Approximate values: calculated results with some random noise added.

We report the approximate HSE06 energy relative to the main interface site (in place of Ga, in the first atomic layer of Al0.5Ga0.5As) for substitutional In on the Al or Ga site at the Al0.5Ga0.5As/GaAs(001) heterointerface (1.56×10¹⁴ per cm²) as 0.01 eV.
Next is Zn_Ge or Zn_Si at the Si0.75Ge0.25/Si(001) interface (1.69×10¹⁴ per cm²) (remark: the alloy is an ordered stand-in), where approximate r2SCAN puts the energy relative to the main interface site (in place of Ge, in the second atomic layer of Si0.75Ge0.25) at about 0.11 eV.
In approximate r2SCAN, the energy relative to the main interface site (in place of In, in the fourth atomic layer of In0.5Ga0.5P) associated with Si_Al, Si_Ga or Si_In at the In0.5Al0.5P/In0.5Ga0.5P(001) interface (1.55×10¹⁴ per cm²) is about -0.1 eV.
The entry for P_Ge or P_Si at the Si0.5Ge0.5/Si(110) interface (1.19×10¹⁴ per cm²) (remark: the alloy is an ordered stand-in) records the approximate r2SCAN energy relative to the main interface site (in place of Si, in the interior of Si0.5Ge0.5) as about 0.08 eV.
The approximate r2SCAN energy relative to the main interface site (in place of In, in the interior of In0.5Ga0.5P) for Be_Al, Be_Ga or Be_In at the In0.5Al0.5P/In0.5Ga0.5P(001) interface (1.55×10¹⁴ per cm²) is 0.01 eV.
When substitutional Ge on the Al or In site at the In0.5Al0.5As/InP(001) heterointerface (1.43×10¹⁴ per cm²) is treated with approximate r2SCAN, the energy relative to the main interface site (in place of In, in the third atomic layer of InP) is about 0.01 eV.
Turning to Se_Ge or Se_Si at the Si0.5Ge0.5/Si(111) interface (1.95×10¹⁴ per cm²) (remark: the alloy is an ordered stand-in), the approximate r2SCAN energy relative to the main interface site (in place of Si, in the interior of Si0.5Ge0.5) amounts to 0.10 eV.
Density functional theory with approximate HSE06 puts the energy relative to the main interface site (in place of Ge, in the first atomic layer of Ge) for In in place of Ge or Si at the interface of Ge on Si0.25Ge0.75(001) (1.59×10¹⁴ per cm²) (remark: the alloy is an ordered stand-in) at about 0.01 eV.
The approximate HSE06 prediction for the energy relative to the main interface site (as an interstitial, in the interface) of interstitial Cl at the Si0.75Ge0.25/Si(001) interface (1.69×10¹⁴ per cm²) (remark: the alloy is an ordered stand-in) is 0.00 eV.
In the case of B in place of Al, Ga or In at the interface of In0.5Al0.5P on In0.5Ga0.5P(001) (1.55×10¹⁴ per cm²), the energy relative to the main interface site (in place of Al, in the first atomic layer of In0.5Al0.5P) from approximate r2SCAN is about 0.05 eV.
For substitutional Fe on the Ga or In site at the In0.5Ga0.5P/GaAs(001) heterointerface (1.56×10¹⁴ per cm²), the approximate r2SCAN energy relative to the main interface site (in place of Ga, in the eighth atomic layer of GaAs) is about 0.19 eV.
In this work, the energy relative to the main interface site (in place of Ga, in the third atomic layer of GaN) for substitutional Mn on the Ga or In site at the In0.25Ga0.75N/GaN(0001) heterointerface (2.85×10¹⁴ per cm²) (remark: a nearly equal site gives another shift) at the approximate r2SCAN level is about 0.16 eV.
Approximate r2SCAN energy relative to the main interface site (in place of Si, in the first atomic layer of Si0.5Ge0.5) for Sb in place of Ge or Si at the interface of Si0.5Ge0.5 on Ge(001) (1.55×10¹⁴ per cm²) (remark: the alloy is an ordered stand-in): about 0.06 eV.
